orthorhombic YSi2O6 [Pbcn] | ML-r²SCAN | enthalpy of formation -3.06 eV/atom
Sc4HfN5 [C2/m], (30-2) surface | ML-r²SCAN | WF 2.24 eV
tetragonal TiCuSiAs(112) surface [P4/nmm] | an ML model of the study of adsorption in HSE06 (starting from r2SCAN's structures) | adsorption energy E_ads of O at the HSE06 level -1.05 eV
MoTe2 monolayer/PdBi2 | ML-r2SCAN+rVV10 with HSE06 band edges (remark: this method failed a lab check) | electron injection barrier 0.37 eV